Neural-network predictions for real and hypothetical materials.

Q: What does ML-r2SCAN+D3 give for As29S29Se25Si17 glass (remark: a learned potential made the glass)?
A: The formation energy per atom (ΔE_f) is -0.27 eV per atom.

Q: What does ML-r2SCAN+D3 give for amorphous As21Si9Te55Se15 (remark: a learned potential made the glass)?
A: The formation energy per atom (ΔE_f) is 0.03 eV per atom.

Task: estimate the ML-r2SCAN+D3 result for Ge32Sb12Se28Si12Te16 glass (remark: a learned potential made the glass).
Answer: formation energy per atom (ΔE_f) -0.04 eV per atom

Task: estimate the ML-r2SCAN+D3 result for As17Sb13Se70 glass (remark: a learned potential made the glass).
Answer: formation energy per atom (ΔE_f) -0.03 eV per atom

Q: What does ML-r2SCAN+D3 give for amorphous Te33Si5S62 (remark: a learned potential made the glass)?
A: The formation energy per atom (ΔE_f) is -0.04 eV per atom.

Q: What does ML-DFT-r2SCAN give for Al0.49Si0.36Ta0.15O1.83 glass (remark: a learned potential made the glass)?
A: The formation energy per atom (ΔE_f) is -3.00 eV per atom.

Task: estimate the ML-DFT-r2SCAN result for Ti0.63Si0.37OxNy glass (N/(N+O) = 0.13) (remark: a learned potential made the glass).
Answer: formation energy per atom (ΔE_f) -2.66 eV per atom

Task: estimate the ML-DFT-r2SCAN result for amorphous Si62Sr38 oxynitride with 21% N (remark: a learned potential made the glass).
Answer: formation energy per atom (ΔE_f) -2.67 eV per atom